crystal & symmetry & case & method & formation energy [eV] \\
\hline
LaNb$_7$O$_{12}$ & P2$_1$/c, no. 14 & neutral Va$_\text{O}$ center, O-rich growth conditions & ML-r2SCAN & 5.4 \\
C8H2CdCl2O4 & P21/c & neutral O vacancy, O-rich & ML-r2SCAN+U & 3.5 \\
Ga$_7$Ge & P4/mmm, no. 123 & neutral Va$_\text{Ga}$ center, Ga-rich growth conditions & ML-r2SCAN & -0.2 \\
CaCoSi$_4$ & I4/mcm, no. 140 & neutral Va$_\text{Co}$ center, Co-rich growth conditions & ML-r2SCAN & 2.4 \\
Sc$_4$Pd$_3$In & R-3m, no. 166 & neutral Va$_\text{In}$ center, In-rich growth conditions & ML-r2SCAN & 1.7 \\
TmCuGa & Imm2, no. 44 & neutral Va$_\text{Ga}$ center, Ga-rich growth conditions & ML-r2SCAN & 2.5 \\
SrPd$_9$Hg$_2$ & I4/mmm, no. 139 & neutral Va$_\text{Hg}$ center, Hg-rich growth conditions & ML-r2SCAN & 2.0 \\
AgInTeSe & I2$_1$2$_1$2$_1$, no. 24 & neutral Va$_\text{Se}$ center, Se-rich growth conditions & ML-r2SCAN+rVV10 & 2.2 \\